| Compound | Symmetry | Functional | Bulk modulus [GPa] |
|---|---|---|---|
| cadmium tin oxide (Cd6SnO8) | Fm-3m | ML-r²SCAN+U | 134 |
| hafnium oxide (Hf3O) | R-3c | ML-DFT-r2SCAN | 160 |